None of the values below was calculated or measured; each is a machine-learned estimate of what the named method would yield. Some random noise has been added.

When a bismuth–manganese defect pair (BiSi–MnSi) in diamond cubic silicon (No. 227) is treated with surrogate HSE06 hybrid DFT, the binding energy (positive if they attract) (between neutral defects) is 1.4 eV.
Q: What is the surrogate HSE06 hybrid DFT incremental interstitial binding energy for the Na_i defect attached to a dopant-vacancy complex of composition Ga4V in diamond-cubic Ge (Fd-3m) (remark: all defects neutral)? A: 1.3 eV.
Turning to the BV cluster in Si with the Nb_i defect attached, the surrogate HSE06 hybrid DFT attachment energy (one extra neutral interstitial joining a neutral cluster, positive if bound) amounts to 4.0 eV.
Next is a complex of a Sc-on-Al substitution and a Ti interstitial in aluminum arsenide, where surrogate HSE06 hybrid DFT puts the binding energy (positive if they attract) (between neutral defects) at 0.5 eV.
The surrogate HSE06 hybrid DFT data give the binding energy (positive if they attract) (between neutral defects) for the Y–vacancy complex (Y_Ge–V_Ge) in quartz-type GeO2 as about 3.8 eV.
[surrogate r2SCAN meta-GGA] The best-site segregation energy for S at an interstitial site at an interface site in the YGe/Ge (100) stack (remark: an idealized interface) is about -3.35 eV.
The surrogate HSE06 hybrid DFT binding energy (neutral pair from neutral constituents, positive means attraction) for the molybdenum-molybdenum pair (Mo(i)–Mo(Si)) in silicon is 2.31 eV.
The predicted separation energy per unit area (after relaxation, impurity kept on the side that minimizes the energy) for a film of Mo (110) on rock salt-type CaO (110) with 6.2e14 atoms/cm² of Cr at the interface (remark: this method failed a lab check: a work of adhesion's change between two substrates), using surrogate r2SCAN+rVV10, is 3.0 J/m².
Going by surrogate r2SCAN+rVV10, the separation energy per unit area (after relaxation, impurity kept on the side that minimizes the energy) for the Ni (111)/rutile-type SnO$_{2}$ (100) junction incorporating B at an areal density of 13.2 nm^-2 (remark: this method failed a lab check: a work of adhesion's change between two substrates) should be 3.1 J/m².
